Calculated results with some random noise added

| formula | case | functional | remark | result |
|---|---|---|---|---|
| monoclinic HfO2 | 1NN complex of Sc on the Hf sublattice with S substituting for O | approximate HSE06 | a level of S_O–Sc_Hf may be missing | E_B (neutral) 1.62 eV |
| 4H-SiC | As_Si-F_C pair | approximate HSE06 | - | equilibrium binding energy at mid-gap 0.89 eV |